Mn2Zn3FeO8 (I41/a); ML-r2SCAN+U; electron band mass: 2.4 mₑ
Sn4TeS3 (Pmn21); ML-r2SCAN+rVV10; electron band mass: 0.3 mₑ